These calculated values have been blurred a little, so none is exact

approximate HSE06 predicts that the Sc-Ta pair (Sc(Hf)–Ta(Hf)) in monoclinic HfO2 (P2_1/c, no. 14) has a binding energy E_b (neutral defects, > 0 is attractive) of 4.52 eV.
approximate HSE06 gives the Mo-N pair (Mo(W)–N(Se)) in 2H-WSe2 (P6_3/mmc, no. 194) a binding energy E_b (Mo(W) (q = 0) + N(Se) (q = 0) → (Mo(W)-N(Se)) (q = 0), > 0 is attractive) of 0.17 eV.
approximate HSE06 predicts that the Al-Y pair (Al(La)–Y(La)) in A-type La2O3 has a binding energy E_b (neutral defects, > 0 is attractive) of 0.06 eV.
approximate HSE06 predicts that diffusion of interstitial Cl in TiO2 (I4_1/amd, no. 141) (anatase, q=+1) has a migration barrier in the (0 0 1) plane of 1.22 eV.
approximate HSE06 gives the Zn-Zn pair (Zn(Sn)–Zn(Sn)) in rutile SnO2 (P4_2/mnm, no. 136) (remark: the host may rearrange around Zn_Sn–Zn_Sn(-1); the host may rearrange around Zn_Sn–Zn_Sn(-2)) a (-1/-2) defect level above the top of the valence band of 1.73 eV.
approximate r2SCAN gives V(F)-mediated Cl(F) diffusion in CaF2 (Fm-3m, no. 225) (fluorite-type, q=+1) a 3D migration barrier of 0.02 eV.
approximate HSE06 gives the Be-vacancy pair (Be(Al)–V(Al)) in zinc blende AlAs (F-43m, no. 216) (remark: Be_Al–v_Al can rearrange into a lower defect) a (-2/-3) defect level above the top of the valence band of 1.1 eV.
approximate HSE06 predicts that Cl on S's site next to Ta on W's site in 2H-WS2 (P63/mmc) has a binding energy E_b (neutral defects, > 0 is attractive) of 1.56 eV.